These calculated values have been blurred a little, so none is exact.

Using approximate HSE06, we find that the binding energy E_b (positive means attraction) for N(O) (q = 0) + V(O) (q = 0) → (N(O)-V(O)) (q = 0) for the vacancy–N complex (V(O)–N(O)) in low quartz (SiO2) (remark: N_O–v_O(0) has rearranged away from the named sites) is 1.28 eV.
For the energy change on moving the impurity from bulk silicon to the interface for tellurium occupying germanium or silicon sites at the interface of silicon grown on (001)-oriented Si0.75Ge0.25 (0.83×10¹⁴ per cm²) (remark: the alloy is an ordered stand-in), the approximate r²SCAN value is about -0.03 eV.
Approximate r²SCAN+rVV10 with HSE06 band edges valence band lineup (K2SnCl6 measured from LiZnP) for K2SnCl6 (110) grown on LiZnP (110): -4.05 eV.
Approximate r²SCAN+rVV10 puts the unrelaxed work of adhesion for a TiN (110) contact to 1L-Bi2Te3 at about 1.10 J m-2.
For a system consisting of Bi substituting for As or P at the In0.5Ga0.5P/GaAs(001) interface (1.56×10¹⁴ per cm²), the approximate HSE06 energy relative to the main interface site (As site, third atomic layer of GaAs) is about 0.0 eV.
Approximate r²SCAN | Be on Al's site next to Ga on Al's site in wurtzite AlN (P63mc) | charge-state transition level (0/-1) referenced to the VBM | 0.9 eV
The approximate HSE06 value of the binding energy E_b (positive means attraction) for E_F at the VBM for the vacancy–Zn complex (V(P)–Zn(In)) in InP is 1.1 eV.
For reference, the approximate r²SCAN+rVV10 with HSE06 band edges valence band lineup (CsBr measured from Cu2ZnGeTe4) for Pm-3m CsBr(100) on I-4 Cu2ZnGeTe4(001) is -0.52 eV.
Approximate HSE06 binding energy E_b (positive means attraction) for E_F at midgap for the O–Sn complex (O(i)–Sn(Ga)) in InGaZnO4 (P2/m, an ordered alloy) (remark: Sn_Ga–O_i(+1) is lower with its parts further apart): about -0.5 eV.
At the approximate r²SCAN with HSE06 band edges level, the Schottky barrier height for holes for the Zr3Au/AlN (000-1) interface (remark: this method failed its lab check) is about 3.99 eV.
The approximate r²SCAN+rVV10 with HSE06 band edges conduction band lineup (RbF measured from Bi2Te3) for RbF (100) grown on Bi2Te3 (0001) is 5.89 eV.
The entry for the vacancy–La complex (V(O)–La(Al)) in alpha-Al2O3 records the approximate r²SCAN charge-state transition level (+1/0) referenced to the VBM as 3.7 eV.
The predicted Schottky barrier height for electrons for Ru2B3 on c-BN(001) (remark: this method failed its lab check), using approximate r²SCAN with HSE06 band edges, is 2.91 eV.
For V(Ta)-mediated Ga(Ta) diffusion in rock salt TaC (Fm-3m) (remark: The lowest form has the vacancy as far from the guest as the definition allows, so they may repel, and be kept together only by the definition), the 3D migration barrier expected from approximate r²SCAN is 4.8 eV.
